Predictions of a model fitted to DFT for materials that may not exist:

Formula, Symmetry, System, Method, Remark, Result
Ti2CsAs3O12, P6_3/m, -, ML-r2SCANh, -, ε(0) 13.2
VSi-terminated A15-type V3Si (001)/Hf (0001) interface, -, -, ML-r2SCAN+rVV10, this method failed a lab check, interfacial work of separation 4.23 J/m²
Fm-3m NiSi2(110) on Fm-3m LaMg3(110), -, -, ML-r2SCAN+rVV10, this method failed a lab check, interfacial work of separation 2.42 J/m²
Tl8W3O13, P2, (110) surface, ML-r2SCAN+rVV10, -, ionization energy 5.32 eV
Sc6Al3Cu3AgIr, P31m, -, ML-r2SCAN meta-GGA, -, bulk modulus 101 GPa
aluminum hafnium strontium oxynitride glass (Al0.56Hf0.29Sr0.15O0.903N0.445), -, -, ML-r2SCAN+rVV10, a learned potential made the glass, energy of formation ΔEf -2.70 eV atom⁻¹
C10H7F2CoO2, P-1, -, ML-HSE06 hybrid DFT, -, estimated band gap 4.02 eV
Te0.35Nb0.35Ta0.18Ti0.12O2.26 glass, -, -, ML-r2SCAN with HSE06's shift, a learned potential made the glass; this method failed a lab check, estimated optical band gap (Tauc) 3.84 eV
K6SrI8, Fm-3m, -, ML-r2SCAN+rVV10, -, effective mass of electrons 0.37 m₀
ScTiSbO6, P4_2nm, -, ML-HSE06 hybrid DFT, -, estimated band gap 3.68 eV
W2CdGa, Cmmm, (021) surface, ML-r2SCAN meta-GGA, -, E_ads(H) from r2SCAN -0.65 eV
Ba4TaSbAu2O12, P2_1/m, -, ML-HSE06 hybrid DFT, -, estimated band gap 2.81 eV
AgCuCdSiS4, I-4, -, ML-HSE06+D3, -, estimated band gap 2.22 eV
CuMn2MgS4, I-42m, -, ML-r2SCAN meta-GGA, without LO-TO splitting, top zone-centre optical mode 340 1/cm
NaCuSnTe2, Pnma, (100) surface, ML-r2SCAN+rVV10, -, ionization energy 3.67 eV
1L-h-BN/Sc (10-10), -, -, ML-r2SCAN+rVV10 with HSE06 band edges, this method failed a lab check, n-type Schottky barrier 1.56 eV